Machine-learning estimates, not calculations

4H-silicon carbide, magnesium-aluminum pair (Mg_{Si}–Al_{C})
functional: estimated DFT-HSE06
remark: shallow levels aren't counted
transition level below conduction band (-1/-2): 0.97 eV